{"formula": "In4Sn3O12(001) (P-1) on top of CuInSe2(101) (I-42d)", "xc": "ML-r2SCAN+rVV10", "remark": "this method failed a lab check", "work of separation [J/m2]": 0.96}
{"formula": "Li4Ca2Be3Si6As8", "sg": "C2/m, no. 12", "xc": "ML-r2SCAN meta-GGA", "shear modulus of elasticity [GPa]": 42.8}
{"formula": "Ba3Ce2ZrP6", "sg": "C2/m, no. 12", "xc": "ML-r2SCAN+rVV10", "effective mass of electrons [m_0]": 3.5}
{"formula": "NbNi2Au15Bi2", "sg": "C2/m", "case": "(40-1) surface", "xc": "ML-r2SCAN meta-GGA", "work function φ [eV]": 4.71}
{"formula": "EuSi2 on Si(001), with segregated Ge", "xc": "ML-r2SCAN with HSE06 band edges", "remark": "this method failed a lab check", "Φ_Bn [eV]": 0.50}
{"formula": "amorphous Al38Si32Ta30 oxynitride with 37% N", "xc": "an ML model of a learned potential", "volumetric mass density [g/cm³]": 4.76}
{"formula": "amorphous Hf41Si38P21 oxide", "xc": "ML-r2SCAN with HSE06's shift", "remark": "a learned potential made the glass; this method failed a lab check", "predicted optical band gap E_g from the Tauc plot [eV]": 6.20}
{"formula": "BiSbO3", "sg": "R3m", "xc": "ML-r2SCAN meta-GGA", "remark": "without LO-TO splitting", "highest optical phonon frequency at Γ [cm-1]": 636}
{"formula": "Co3N2", "sg": "P-3m1", "xc": "ML-r2SCAN meta-GGA", "predicted band gap E_g [eV]": 0.00}
{"formula": "TiCoB", "sg": "P-62m, no. 189", "case": "(10-10)-oriented surface", "xc": "ML-r2SCAN meta-GGA", "surface energy per unit area [J/m2]": 3.36}
{"formula": "BaZn2As2", "sg": "P-3m1", "case": "(0001) surface, from the bulk band edges", "xc": "ML-HSE06 hybrid DFT", "ionization potential [eV]": 4.79}
{"formula": "Ta36InSi17N18", "sg": "P-6m2", "xc": "ML-r2SCAN meta-GGA", "shear modulus of elasticity [GPa]": 121}
{"formula": "Sr0.5Pb0.5Hf0.5Ge0.5O3/CaHfO3, pseudomorphic on BiAlO3(001)", "xc": "an ML model of a dielectric-dependent hybrid + spin-orbit coupling", "remark": "this method failed a lab check", "CBM of CaHfO3 relative to Sr0.5Pb0.5Hf0.5Ge0.5O3 [eV]": 1.45}
{"formula": "CaAl2 on top of AlGaN2(10-10)", "xc": "ML-r2SCAN with HSE06 band edges", "remark": "this method failed a lab check", "Φ_Bn [eV]": 1.66}
{"formula": "AuAl2(111)/antimonene monolayer contact", "xc": "ML-r2SCAN+rVV10", "unrelaxed separation energy per unit area [J/m2]": 0.87}
{"formula": "In0.875Al0.125As0.0625P0.9375/Al0.75Ga0.25As0.1875Sb0.8125, pseudomorphic on AlAs(001)", "xc": "ML-HSE06 + spin-orbit coupling", "remark": "this method failed a lab check", "CBM of Al0.75Ga0.25As0.1875Sb0.8125 relative to In0.875Al0.125As0.0625P0.9375 [eV]": 0.12}
{"formula": "C12H22Mg6O10", "sg": "P-1", "xc": "ML-r2SCAN+rVV10", "effective mass of electrons [m_0]": 3.0}
{"formula": "K4Cd3F10", "sg": "I4/mmm, no. 139", "xc": "ML-r2SCAN meta-GGA", "effective mass of electrons [m_0]": 0.54}
{"formula": "BaSnO3/CaSnO3, pseudomorphic on AgNbO3(001)", "xc": "an ML model of a dielectric-dependent hybrid + spin-orbit coupling", "remark": "this method failed a lab check", "CBM of CaSnO3 relative to BaSnO3 [eV]": 1.24}
{"formula": "Sc6Mg2O", "sg": "Fm-3m, no. 225", "case": "(110)-oriented surface", "xc": "ML-r2SCAN+rVV10", "work function φ [eV]": 3.48}
{"formula": "MgTe6O13", "sg": "R-3, no. 148", "xc": "ML-r2SCAN meta-GGA", "m_h* [m_0]": 4.1}
{"formula": "Ge/Si0.71875Ge0.1875Sn0.09375, pseudomorphic on Si0.5Ge0.5(001)", "xc": "ML-HSE06 + spin-orbit coupling", "remark": "this method failed a lab check", "CBM of Si0.71875Ge0.1875Sn0.09375 relative to Ge [eV]": -0.33}
{"formula": "Na3Sm3Bi3SbSe12", "sg": "R-3m, no. 166", "case": "neutral antimony-site vacancy (V_Sb), Sb-rich growth conditions", "xc": "ML-r2SCAN+rVV10", "E_form [eV]": 2.57}
{"formula": "ordered CdSi0.5Ge0.5P2", "sg": "I-4, no. 82", "case": "(102)-oriented surface", "xc": "ML-r2SCAN meta-GGA", "surface energy per unit area [J/m2]": 0.78}
{"formula": "Sr4Al27CoAsPd6", "sg": "C2, no. 5", "xc": "ML-r2SCAN meta-GGA", "remark": "without LO-TO splitting", "highest optical phonon frequency at Γ [cm-1]": 395}
{"formula": "ordered Rb1.5Na0.5MoO4", "sg": "P-3m1, no. 164", "xc": "ML-r2SCAN meta-GGA", "m_h* [m_0]": 8.2}
{"formula": "Ag2BeTiS4", "sg": "I-4, no. 82", "xc": "ML-r2SCANh", "total (electronic + ionic) dielectric constant": 9.8}
{"formula": "Ba3Y2ReO9", "sg": "P-3m1, no. 164", "xc": "ML-r2SCAN meta-GGA", "predicted band gap E_g [eV]": 0.00}
{"formula": "Sr2TiSiO6", "sg": "P21/m", "xc": "ML-r2SCAN meta-GGA", "optical permittivity ε_opt": 4.12}
{"formula": "Pt(001)/Na2O(111) (antifluorite structure) interface", "xc": "ML-r2SCAN+rVV10", "remark": "this method failed a lab check", "work of separation [J/m2]": 0.92}
{"formula": "Ga2HfTaN5", "sg": "Pm, no. 6", "case": "(11-1)-oriented surface", "xc": "ML-RPBE", "E_ads(N) from RPBE [eV]": 1.51}
{"formula": "Sm(OH)2Br", "sg": "Pnma", "xc": "ML-HSE06 hybrid DFT", "remark": "4f levels left out", "predicted band gap E_g [eV]": 5.46}